Values estimated by a neural network for materials that may not exist (not simulated directly)

With ML-DFT-r2SCAN, we obtain for Au2Cu2Ir3LaSi5Sn2 in P4mm a bulk elastic modulus of 143 GPa. With ML-r²SCAN+rVV10 with HSE06 band edges, we obtain for Sr3SnO (100) (Pm-3m) deposited on CsGeI3 (11-20) (R3m) (remark: this method failed a lab check) an electron barrier height of 0.40 eV.